# Properties predicted by machine learning for materials that may not exist (not first-principles results)

Compound & Space group & Functional & Electronic part of the polarisability (α_el) [Å³ per formula unit] \\
\hline
InTl₃Fr₂Br₁₂ & I4₁/a & ML-r2SCAN and r2SCAN+rVV10 & 73 \\
V₃Ca₅O₁₂F & P1̄ & ML-r²SCAN & 29.7 \\